ML-r²SCAN+rVV10 gives cubic LaSe(100) covered by orthorhombic W₂C(101) (remark: this method failed a lab check) a W_sep of 2.34 J/m^2.

ML-r²SCAN+rVV10 predicts that orthorhombic PbZrO₃(001) covered by cubic CoSi(110) (remark: this method failed a lab check) has a W_sep of 1.45 J/m^2.